crystal	space group	functional	intraband plasma frequency [eV]
Mg2N6Cu3	R-3c	ML-r²SCAN	2.30
TaPt3	P4/m	ML-r²SCAN	3.30
Li3Hf2TiN6	C2/m	ML-r²SCAN	2.81
ScTi2Rh3	P4/mmm	ML-r²SCAN	4.31
La7Y14Fe2Te6Pd4	Imm2	ML-r²SCAN	1.61
YNiGe3	I4mm	ML-r²SCAN	4.61
Ca3Pd6Sn2	Im-3m	ML-r²SCAN	3.11
La2ScCu2	P4/mbm	ML-r²SCAN	2.74